Machine-learning estimates, not calculations

{"compound": "B2 PrHg(111) grown on tetragonal TiAl₃(101)", "method": "estimated r2SCAN+rVV10", "interface separation energy [J/m^2]": 2.5}
{"compound": "P6/mmm AlB2(10-11) on Pbcn CaB2O4(001)", "method": "estimated r2SCAN+rVV10", "remark": "this method failed a lab check: work of separation", "interface separation energy [J/m^2]": 0.8}
{"compound": "cubic PrB₆(111) grown on rhombohedral Ga₂O₃(0001)", "method": "estimated r2SCAN+rVV10", "remark": "this method failed a lab check: work of separation", "interface separation energy [J/m^2]": 1.3}
{"compound": "Be(0001) on a MoN-terminated MoN(11−20) substrate", "method": "estimated r2SCAN+rVV10", "remark": "this method has passed no lab check, and failed one on pairs that react", "work of interfacial separation per unit area [J/m^2]": 3.3}
{"compound": "P6/mmm YB2(11-20) on P-4m2 AlInP2(100) [zincblende (110)]", "method": "estimated r2SCAN+rVV10", "remark": "this method failed a lab check: work of separation", "interface separation energy [J/m^2]": 2.5}
{"compound": "I4/mmm SrGa4(112) on P6/mmm BaAg5(10-10)", "method": "estimated r2SCAN+rVV10", "interface separation energy [J/m^2]": 1.4}
{"compound": "cubic ThO₂(111) grown on trigonal Pd₃P₂S₈(0001)", "method": "estimated r2SCAN+rVV10", "interface separation energy [J/m^2]": 0.2}
{"compound": "hexagonal Tm(10-10) grown on body-centered cubic W(110)", "method": "estimated r2SCAN+rVV10", "interface separation energy [J/m^2]": 3.5}
{"compound": "rhombohedral perovskite LaCuO₃(01-12) grown on full-Heusler Co₂FeAl(110)", "method": "estimated r2SCAN+rVV10", "interface separation energy [J/m^2]": 4.5}
{"compound": "Cu3Au(111) on BaO-ended BaSnO3(001) (cubic perovskite structure)", "method": "estimated r2SCAN+rVV10", "remark": "this method failed a lab check: a work of adhesion's change between two substrates", "work of interfacial separation per unit area [J/m^2]": 0.9}
{"compound": "3C-Ag(110) grown on tetragonal Nb₃Si(100)", "method": "estimated r2SCAN+rVV10", "interface separation energy [J/m^2]": 2.5}
{"compound": "Pb(111) on a WO₂(111) substrate", "method": "estimated r2SCAN+rVV10", "remark": "this method has passed no lab check, and failed one on pairs that react", "work of interfacial separation per unit area [J/m^2]": 0.8}
{"compound": "tetragonal PaAs₂(001) grown on tetragonal CoPt(100)", "method": "estimated r2SCAN+rVV10", "interface separation energy [J/m^2]": 3.5}
{"compound": "rhombohedral Bi₄Se₃(0001) grown on orthorhombic Ir₂Si(010)", "method": "estimated r2SCAN+rVV10", "interface separation energy [J/m^2]": 1.4}
{"compound": "cubic LaNi₂(100) grown on orthorhombic Ca₂SiO₄(100)", "method": "estimated r2SCAN+rVV10", "remark": "this method failed a lab check: work of separation", "interface separation energy [J/m^2]": 1.3}
{"compound": "Pm-3m YAg(110) on Pnma P2O5(100)", "method": "estimated r2SCAN+rVV10", "remark": "this method failed a lab check: work of separation", "interface separation energy [J/m^2]": 0.9}
{"compound": "triclinic HfZrO₄(001) [baddeleyite (001)] grown on orthorhombic YAlO₃(100)", "method": "estimated r2SCAN+rVV10", "interface separation energy [J/m^2]": 2.3}
{"compound": "L12 NbRh₃(110) grown on C49 HfGe₂(001)", "method": "estimated r2SCAN+rVV10", "interface separation energy [J/m^2]": 3.7}
{"compound": "Pm-3m MgAu(110) on Fd-3m PrPt2(110)", "method": "estimated r2SCAN+rVV10", "interface separation energy [J/m^2]": 2.5}
{"compound": "cubic TiN(100) grown on cubic Li₂Se(110)", "method": "estimated r2SCAN+rVV10", "remark": "this method failed a lab check: work of separation", "interface separation energy [J/m^2]": 0.7}
{"compound": "B2 TbZn(100) grown on orthorhombic Cs₂Se₃(010)", "method": "estimated r2SCAN+rVV10", "remark": "this method failed a lab check: work of separation", "interface separation energy [J/m^2]": 1.8}
{"compound": "tetragonal CoGa₃(111) grown on hexagonal Hf₃Al₃C₅(0001)", "method": "estimated r2SCAN+rVV10", "interface separation energy [J/m^2]": 2.5}
{"compound": "cubic RbCl(100) grown on cubic CaTe(100)", "method": "estimated r2SCAN+rVV10", "interface separation energy [J/m^2]": 0.5}
{"compound": "antifluorite K₂S(111) grown on rhombohedral NaNO₃(0001)", "method": "estimated r2SCAN+rVV10", "interface separation energy [J/m^2]": 0.3}